Estimates for ideal, clean interfaces

Compound  Theory  Remark  Interfacial work of separation [J/m²]
Fm-3m Pt(111) on Pnnm Ti2Se(010)  ML-estimated r²SCAN+rVV10  -  4.22
hexagonal MoP(101̄1) grown on hexagonal MoSe₂(0001)  ML-estimated r²SCAN+rVV10  this method failed a lab check: work of separation  0.93
cubic HfMo₂(110) grown on monoclinic HfS₃(001)  ML-estimated r²SCAN+rVV10  this method failed a lab check: work of separation  2.87
cubic Al(111) grown on cubic Ti₃InN(111)  ML-estimated r²SCAN+rVV10  -  2.89